Approximate values from a learned model for known or invented materials.

Task: estimate the ML-DFT-HSE06 result for Be2NI [Pnma].
Answer: optical dielectric constant 4.47

Q: What does ML-DFT-r2SCAN give for Tl2Fe2HfNb2O10 [P21/c]?
A: The K_0 is 89 GPa.

Q: What does ML-r2SCAN+rVV10 give for 1L WSi2N4/TiN(110)?
A: The work of separation without relaxation is 0.68 J/m^2.

Q: What does ML-DFT-r2SCAN give for F3GaO4 (001) [Cmc21]?
A: The surface energy γ is 0.27 J/m^2.

Task: estimate the ML-DFT-HSE06 result for MoCaO4 (010) [P2/c] (from the bulk band edges).
Answer: ionization energy 8.22 eV

Q: What does ML-r2SCAN+rVV10 give for amorphous GeO2-SnO2-Ga2O3-Al2O3 (molar ratio 71.7:19.6:4.9:3.8) (remark: a learned potential made the glass)?
A: The formation energy per atom (E_form) is -1.79 eV per atom.

Q: What does ML-r2SCAN+rVV10 give for monolayer MoSi2N4 on IrO2(110)?
A: The work of separation without relaxation is 0.51 J/m^2.

Task: estimate the ML-DFT-r2SCAN result for the (0001) surface of Zr3Tc2C2 [P-3m1].
Answer: surface energy γ 1.97 J/m^2